formula & space group & functional & vibrational contribution to the free energy at 200 K [meV atom⁻¹] \\
\hline
Be3 Cl5 H5 Zn2 & P-1, #2 & ML-r2SCAN+rVV10 & 96 \\
B6 Fe3 Y4 & C2/m, #12 & ML-r2SCAN & 57 \\
Ca1 In4 O8 Sr1 & R3m, #160 & ML-r2SCAN & 43 \\
B2 Ba1 S4 & Pn-3m, #224 & ML-r2SCAN+rVV10 & 46 \\
Ca7 Lu1 Mg1 Sc7 Tl8 & P-3m1, #164 & ML-r2SCAN & -11 \\
Li4 Nb1 O12 V3 & R3, #146 & ML-r2SCAN & 67 \\
Ga16 Mo1 O48 Si15 & P312, #149 & ML-r2SCAN & 80 \\
antifluorite K2Te & - & ML-r2SCAN+rVV10 & -25 \\
As2 Ca1 Sn2 & R-3m, #166 & ML-r2SCAN+rVV10 & -7 \\
Ag4 Dy6 Mg1 Ni2 Pb2 & C2/m, #12 & ML-r2SCAN & -19 \\
H24 Li2 N8 Te2 & P-1, #2 & ML-r2SCAN+rVV10 & 201 \\
alpha-ZnAl2S4 & - & ML-r2SCAN & 37 \\